ML-r²SCAN gives trigonal CaY3Si8CN13 (No. 143) a bulk modulus of 176 GPa.